The ML-estimated bulk modulus of CaAl₃ is generally given as 63 GPa.
The ML-estimated bulk modulus of Zn0.215La0.0381Fe0.7239O is generally given as 134 GPa.